Compound, Space group, System, Method, ΔE_f [eV]
Ga₂Pd₃Ca, "P6₃/mmc, #194", "neutral vacant Ga site, Ga-rich chemical potentials", ML-DFT-r2SCAN, 1.89
WHfZnO₆, "R3, #146", "neutral vacant O site, O-rich chemical potentials", ML-DFT-r2SCAN, 5.47
CoPtF6, P-1, "neutral Co vacancy, Co-rich", ML-DFT-r2SCAN, 5.28
Hf₆BBi₂, "P-62m, #189", "neutral vacant Hf site, Hf-rich chemical potentials", ML-DFT-r2SCAN, 2.12
La2CuSr, Cmcm, "neutral Cu vacancy, Cu-rich", ML-DFT-r2SCAN, 0.56
Zr₄BN₂, "C2/m, #12", "neutral vacant N site, N-rich chemical potentials", ML-DFT-r2SCAN, 4.20
Rh₈Ag₂Zn₃Ta₂Mg₃, "Pmm2, #25", "neutral vacant Ta site, Ta-rich chemical potentials", ML-DFT-r2SCAN, 3.72
Pd₉Hg₆Cd₄Sr₆Se₅, "R3, #146", "neutral vacant Hg site, Hg-rich chemical potentials", ML-r2SCAN+rVV10, 0.79
CdSnO3, Pnma, "neutral O vacancy, O-rich", ML-DFT-r2SCAN, 4.00
BiYTe₃, "R3m, #160", "neutral vacant Te site, Te-rich chemical potentials", ML-r2SCAN+rVV10, 2.15
ZnHfO3, R3c, "neutral Hf vacancy, Hf-rich", ML-DFT-r2SCAN, 15.67
Cr₂₂As₉C₂₄S₉, "Fddd, #70", "neutral vacant As site, As-rich chemical potentials", ML-DFT-r2SCAN, 2.22
Ba29Sb3As21P4, Pc, "neutral Sb vacancy, Sb-rich", ML-DFT-r2SCAN, 2.70
Ti4Ta3P8, C2/m, "neutral P vacancy, P-rich", ML-DFT-r2SCAN, 2.51
La4Au2O9, P-421c, "neutral O vacancy, O-rich", ML-DFT-r2SCAN, 2.13
CrMg₄CN₅, "R-3c, #167", "neutral vacant C site, C-rich chemical potentials", ML-DFT-r2SCAN, 2.54